formula & theory & remark & electron barrier [eV] \\
\hline
monolayer MoTe2 on TiS2 & ML-r2SCAN+rVV10 with HSE06 band edges & this method failed a lab check & 1.42 \\
Pd(100)/single-layer SnS₂ junction & ML-r2SCAN+rVV10 with HSE06 band edges & this method failed a lab check & 0.39 \\
CoSi₂(110)/single-layer SnS₂ junction & ML-r2SCAN+rVV10 with HSE06 band edges & this method failed a lab check & 0.58 \\
Y(0001)/single-layer Bi₂Te₃ junction & ML-r2SCAN+rVV10 with HSE06 band edges & this method failed a lab check & -0.68 \\
Au(110)/single-layer GeSe junction & ML-r2SCAN+rVV10 with HSE06 band edges & this method failed a lab check & 0.95 \\
Ta(110)/single-layer WS₂ junction & ML-r2SCAN+rVV10 with HSE06 band edges & this method failed a lab check & 0.84 \\
IrO₂(110)/single-layer SnSe junction & ML-r2SCAN+rVV10 with HSE06 band edges & this method failed a lab check & 0.90 \\
W(100)/single-layer ZrSe₃ junction & ML-r2SCAN+rVV10 with HSE06 band edges & this method failed a lab check & 0.12 \\
TiS₂/single-layer ZrNCl junction & ML-r2SCAN+rVV10 with HSE06 band edges & this method failed a lab check & 1.37 \\
Cu(100)/single-layer BiOCl junction & ML-r2SCAN+rVV10 with HSE06 band edges & this method failed a lab check & -0.37 \\
NbC(100)/single-layer BiOBr junction & ML-r2SCAN+rVV10 with HSE06 band edges & this method failed a lab check & -0.55 \\
WSi₂(110)/single-layer MoS₂ junction & ML-r2SCAN+rVV10 with HSE06 band edges & this method failed a lab check & 0.50 \\
As(011̄2)/single-layer PtSe₂ junction & ML-r2SCAN+rVV10 with HSE06 band edges & this method failed a lab check & 0.56 \\
VN(100)/single-layer WS₂ junction & ML-r2SCAN+rVV10 with HSE06 band edges & this method failed a lab check & 0.30 \\
ZrSiTe/single-layer Sb₂Te₃ junction & ML-r2SCAN+rVV10 with HSE06 band edges & this method failed a lab check & 0.39 \\
monolayer GaSe on Nb(110) & ML-r2SCAN+rVV10 with HSE06 band edges & this method failed a lab check & 1.47 \\